Properties predicted by machine learning for possibly hypothetical materials.

ML-r2SCAN+rVV10 with HSE06 band edges run on Pm-3m SrHg(100) on P42/mnm MgSb2O6(101), fit 2 (remark: this method failed a lab check) finished: electron barrier = -0.28 eV
ML-r2SCAN+rVV10 with HSE06 band edges run on rutile IrO2(110)/hexagonal WS2(0001) (remark: this method failed a lab check) finished: electron barrier = 1.33 eV
ML-r2SCAN+rVV10 with HSE06 band edges run on monoclinic NbAs2(001)/tetragonal PbTiO3(100) (remark: this method failed a lab check) finished: electron barrier = 0.34 eV
ML-r2SCAN+rVV10 with HSE06 band edges run on fcc Pt(111)/cuprite Cu2O(111) (remark: this method failed a lab check) finished: electron barrier = 1.07 eV
ML-r2SCAN+rVV10 with HSE06 band edges run on 413 MAX phase AlTi4N3(0001)/trigonal GaPO4(10-12), lattice match 2 (remark: this method failed a lab check) finished: electron barrier = 1.41 eV
ML-r2SCAN+rVV10 with HSE06 band edges run on fcc Ag(100)/orthorhombic AlGaN2(110) [wurtzite (10-10)], lattice match 2 (remark: this method failed a lab check) finished: electron barrier = 2.10 eV
ML-r2SCAN+rVV10 with HSE06 band edges run on bcc Ta(100)/orthorhombic SrHfO3(010) (remark: this method failed a lab check) finished: electron barrier = 1.59 eV
ML-r2SCAN+rVV10 with HSE06 band edges run on orthorhombic HfSi(001)/rhombohedral InF3(10-14), lattice match 2 (remark: this method failed a lab check) finished: electron barrier = 0.62 eV
ML-r2SCAN+rVV10 with HSE06 band edges run on P4/mmm PdHg(111) on Pnma SrV2O6(001) (remark: this method failed a lab check) finished: electron barrier = 0.64 eV
ML-r2SCAN+rVV10 with HSE06 band edges run on I4/mmm TiH2(101) on Ia-3 Mg3P2(100) (remark: this method failed a lab check) finished: electron barrier = 0.52 eV
ML-r2SCAN+rVV10 with HSE06 band edges run on cubic HoTl(100)/rhombohedral BiFeO3(11-20) (remark: this method failed a lab check; 4f levels left out) finished: electron barrier = 0.95 eV
ML-r2SCAN+rVV10 with HSE06 band edges run on hexagonal Ti(0001)/cubic ZnSe(110) (remark: this method failed a lab check) finished: electron barrier = 0.23 eV
ML-r2SCAN+rVV10 with HSE06 band edges run on L10 MnPt(110)/cubic BaF2(111), lattice match 3 (remark: this method failed a lab check) finished: electron barrier = 2.93 eV
ML-r2SCAN+rVV10 with HSE06 band edges run on fcc Cu(111)/hexagonal SrAgP(0001) (remark: this method failed a lab check) finished: electron barrier = 1.03 eV
ML-r2SCAN+rVV10 with HSE06 band edges run on hexagonal Co(10-11)/cubic BaS(100) (remark: this method failed a lab check) finished: electron barrier = 0.41 eV
ML-r2SCAN+rVV10 with HSE06 band edges run on Pmmn Cu3Ge(100) on R-3 ZnPdF6(01-12) (remark: this method failed a lab check) finished: electron barrier = 0.66 eV